interface of In0.1875Al0.75Ga0.0625As with GaAs0.0625P0.9375 grown on GaAs0.0625P0.9375(001) by ML-HSE06+SOC (remark: this method failed a lab check) => barrier height for electrons going from In0.1875Al0.75Ga0.0625As to GaAs0.0625P0.9375 0.5 eV
PbOS (Pm) by ML-r²SCAN+rVV10 => predicted energy gap 0.8 eV
Na4CrSn3P8O30 (P2_1/c) by ML-r²SCAN+rVV10 => predicted energy gap 0.9 eV
Fm-3m NaCl(100) on F-43m CdS(110), fit 2 by ML-r²SCAN+rVV10 with HSE06 band edges => barrier height for holes going from NaCl to CdS -1.9 eV
C5H11IP2OS (P-1) by ML-DFT-HSE06 => predicted energy gap 4.4 eV
Ca4GeTe2 (I-42d) by ML-DFT-HSE06 => predicted energy gap 1.6 eV
CoAl4(100) surface (I4/m) by ML-DFT-r2SCAN => surface energy per unit area 1.2 J/m²
CaH2 (Fm-3m) by ML-DFT-r2SCAN => conduction-band effective mass 0.5 m0